# Output of a DFT surrogate for possibly hypothetical materials (not first-principles results)

* Fr2MoO2F4 in Cmc2_1, no. 36: ML-HSE06 estimated band gap 5.3 eV